# Estimates from a network trained on simulations (not simulated directly)

| compound | symmetry | method | result |
|---|---|---|---|
| Pd3 Ti2 Zn1 | P4mm | ML-r2SCAN | SOC-corrected formation energy -0.63 eV per atom |
| B2 Mn3 Y1 | P6/mmm | ML-r2SCAN | ΘD 582 K |
| Sn1 W3 | Cmcm | ML-r2SCAN | bulk modulus of elasticity 217 GPa |
| Cu4 Ni23 Pd3 | C2 | ML-r2SCAN | reflectance (λ = 633 nm) 69.1 % |
| Br4 I2 Na2 Th1 | P42/mnm | ML-HSE06 | estimated direct band gap 4.70 eV |
| NbCu28Se21S8 | R3m | ML-r2SCAN | Pugh's ductility index (B/G) 3.58 |
| Al2 Bi2 Nb1 O16 Rb2 Sb1 | Cmmm | ML-r2SCAN | estimated aV (lowest direct gap) -4.94 eV |
| SrLi4Mg | F-43m | ML-r2SCAN | interband ε2 at 1.5 eV 5.30 |